ML-r²SCAN predicts that amorphous Nb51Al25In24 oxynitride with 50% N (remark: a learned potential made the glass) has a static dielectric constant of 23.4.
ML-r²SCAN gives amorphous 36.7Ga2O3-43.8SnO2-19.5Y2O3 (mol%) (remark: a learned potential made the glass) a static dielectric constant of 14.3.
ML-r²SCAN predicts that amorphous 44.3Al2O3-47.3SiO2-8.4Ga2O3 (mol%) (remark: a learned potential made the glass) has a static dielectric constant of 7.12.
ML-r²SCAN predicts that amorphous Ti38Si34Cs28 oxide (remark: a learned potential made the glass) has a static dielectric constant of 10.3.
ML-r²SCAN gives a-Si0.74Ca0.17Zr0.09O1.544N0.191 (remark: a learned potential made the glass) a static dielectric constant of 7.00.
ML-r²SCAN predicts that amorphous 83.5Bi2O3-16.5MgO (mol%) (remark: a learned potential made the glass) has a static dielectric constant of 24.4.
ML-r²SCAN gives a-Ge29As22Se34Te15 (remark: a learned potential made the glass) a static dielectric constant of 14.6.
ML-r²SCAN predicts that amorphous 39.4Ta2O5-54TiO2-6.6Nb2O5 (mol%) (remark: a learned potential made the glass) has a static dielectric constant of 22.8.